Machine-learning estimates, not calculations

1. V$_2$C(010)/Ta$_5$N$_6$(0001) junction: ML-estimated r2SCAN+rVV10 work of separation 3.23 J/m²
2. PdAs$_2$(100)/PtAs$_2$(100) junction: ML-estimated r2SCAN+rVV10 (remark: this method failed a lab check: work of separation) work of separation 2.06 J/m²
3. Sc$_4$C$_3$(110)/CuGaS$_2$(110) junction: ML-estimated r2SCAN+rVV10 work of separation 2.44 J/m²
4. Zn(0001)/Zn$_2$V$_2$O$_7$(110) junction: ML-estimated r2SCAN+rVV10 (remark: this method failed a lab check: work of separation) work of separation 0.62 J/m²
5. SiSe$_2$(010)/Al$_4$CO$_4$(010) junction: ML-estimated r2SCAN+rVV10 work of separation 0.32 J/m²
6. CaAg(001)/Al(100) junction: ML-estimated r2SCAN+rVV10 work of separation 1.85 J/m²
7. NbC(100)/PtS(101) junction: ML-estimated r2SCAN+rVV10 (remark: this method failed a lab check: work of separation) work of separation 1.45 J/m²
8. Ta$_2$C(10$\bar{1}$0)/RbHoS$_2$(10$\bar{1}$1) junction: ML-estimated r2SCAN+rVV10 (remark: this method failed a lab check: work of separation) work of separation 1.93 J/m²